Learned estimates of DFT results (not calculations).

ML-r²SCAN+U and HSE06 gives Sr3Ca3In2Ni2O12 [R3m] a maximum energy harvesting figure of merit of 1.39 GPa. ML-r²SCAN+rVV10 gives CaZn3S4 [P3m1] (at 300 K) a median lifetime of the phonons responsible for heat conduction of 13.3 ps. ML-r2SCAN gives Sr2YS3 [P-3m1] a localized surface plasmon resonance quality factor −ε_1/ε_2 at 633 nm of 0.07. ML-r2SCAN predicts that Cr2Pd9Au [P4/mmm] has a largest local spin moment inside an integration sphere of 3.38 Bohr magnetons.